The numbers that follow are not calculations or measurements: all are machine-learned estimates of what the specified method would give. Some random noise has been added.

We consider Zn occupying one Si site located at the Si(001)/TaC boundary (remark: an idealized interface), for which the ML-predicted r2SCAN minimum segregation energy (interface minus semiconductor interior, at the most favourable site) is -2.2 eV.
Within ML-predicted r2SCAN, the solute segregation energy (energy with the dopant at its preferred interface site less that with it in the semiconductor) for interstitial W at the interface between NiSb (NiAs type) and Si(001) (remark: an idealized interface) comes to -3.08 eV.
Q: What is the ML-predicted r2SCAN minimum segregation energy (interface minus semiconductor interior, at the most favourable site) for an interface between amorphous Al0.6Nd0.4O1.5 and Si(001) containing a single N interstitial (remark: an idealized interface; a learned potential made the glass)? A: about -2.0 eV.
Within ML-predicted r2SCAN, the dopant segregation energy (positive if the dopant prefers the semiconductor interior to every interface site) for Be occupying one Si site where RhSi (FeSi type) meets Si(001) (remark: an idealized interface) comes to -1.80 eV.
Going by ML-predicted r2SCAN, the segregation energy (minimum dopant energy over interface sites minus its energy within the semiconductor) for one C atom in an interstitial position at an interface site in the NiSi2 (fluorite type)/SiGe(110) stack (remark: an idealized interface) should be -0.6 eV.
Within ML-predicted r2SCAN, the interface segregation energy (referenced to the dopant inside the semiconductor, negative if the best interface site attracts it) for an interface between amorphous SiO1.22N0.52 and SiGe(001) containing an extra Ag atom between lattice sites (remark: an idealized interface; a learned potential made the glass) comes to -3.00 eV.
Q: What is the ML-predicted r2SCAN bulk-to-interface segregation energy for interstitial Pt at the interface of Si(001) with an overlayer of LaPd3 (remark: an idealized interface)? A: about -2.8 eV.
